# Surrogate-model predictions for known or invented materials (not first-principles results)

ML-DFT (r2SCAN) run on Mo₃Ga₈Cr₈Nb₄S (Amm2) finished: saturation magnetization = 0.012 T